# Properties predicted by machine learning (not first-principles results)

orthorhombic Li2Y (Cmcm) by ML-r2SCAN => reflectivity at 633 nm 62.0 %
cubic GaHf4S8 (F-43m) by ML-r2SCAN => reflectivity at 633 nm 16.0 %
ScHfIr2P2 (P63/mmc) by ML-r2SCAN => reflectivity at 633 nm 44.1 %
tetragonal Ag4As4In3Pd (I4mm) by ML-r2SCAN => reflectivity at 633 nm 55.5 %
orthorhombic GaIr5Zn (Cmcm) by ML-r2SCAN => reflectivity at 633 nm 64.9 %
LaSc2Al2Ir3Pt (Fdd2) by ML-r2SCAN => reflectivity at 633 nm 52.3 %
orthorhombic La2PtZn3 (Pmm2) by ML-r2SCAN => reflectivity at 633 nm 65.8 %
tetragonal AgLa2NiRh (P4/mmm) by ML-r2SCAN => reflectivity at 633 nm 55.0 %
rhombohedral CGe2N (R-3m) by ML-r2SCAN => reflectivity at 633 nm 33.8 %
tetragonal O3SbSr (P4/mbm) by ML-r2SCAN => reflectivity at 633 nm 28.0 %
Y4RuPt3 (Pmm2) by ML-r2SCAN => reflectivity at 633 nm 53.5 %
trigonal BaSb2Zn2 (P-3m1) by ML-r2SCAN+rVV10 => reflectivity at 633 nm 43.3 %
tetragonal Bi2Li3Sm20Te39 (I4/m) by ML-r2SCAN+rVV10 => reflectivity at 633 nm 34.5 %
tetragonal CaCuLa2 (P4mm) by ML-r2SCAN => reflectivity at 633 nm 66.6 %
orthorhombic In3Sb2Te6Tl5 (Immm) by ML-r2SCAN+rVV10 => reflectivity at 633 nm 52.3 %
tetragonal Bi6CoIn6La4Pt (P-4m2) by ML-r2SCAN => reflectivity at 633 nm 55.6 %
orthorhombic Si4SrTi3 (Fmmm) by ML-r2SCAN => reflectivity at 633 nm 48.0 %
tetragonal CrLa5RhRuV2 (I-4) by ML-r2SCAN => reflectivity at 633 nm 57.4 %
tetragonal BIr2Mg2Sr (P4/mmm) by ML-r2SCAN => reflectivity at 633 nm 37.4 %
tetragonal Au4Ir2La (I4/mmm) by ML-r2SCAN => reflectivity at 633 nm 55.9 %
orthorhombic HfNi4Rh (Cmcm) by ML-r2SCAN => reflectivity at 633 nm 60.8 %
trigonal Bi6CaU2 (P-3m1) by ML-r2SCAN => reflectivity at 633 nm 58.1 %
monoclinic Ce4S5Sr (C2/m) by ML-r2SCAN+rVV10 => reflectivity at 633 nm 46.7 %
Y4BaAu5 (I4/mmm) by ML-r2SCAN => reflectivity at 633 nm 51.6 %